Neural-network predictions (not simulated directly)

[ML-r²SCAN] Sc₃RuAl₂ (P3̄m1, no. 164): Curie–Weiss temperature = 50 K